Estimates, from a fitted model

Columns: ML-estimated characteristic Debye temperature [K]; ML-estimated Hill shear modulus [GPa]
Sm3Si4Pt7 260 57
BaFe2Se2S 213 17.7
Cs4Tb2Te2S3 150 12.1
CeFeSb3 (Pbcm) 238 41.4
Ba0.4Cd0.6Te 163 16.1
LaNi12Sb6 320 56
NiSe1.4As0.6 273 40.2
Ti3GaCN 655 129
TbNi2Al 307 44.3
Er5Zr3Ru16As12 331 79
VBa4 108 6.4
Ca8Fe4H6S3O8 (P-1) 391 36.3
YPd4Ge12 (Im-3) 234 22.8
YB2Ru2 386 66
EuSi2Pd 296 48.9
Sr2GaGeP 286 29.4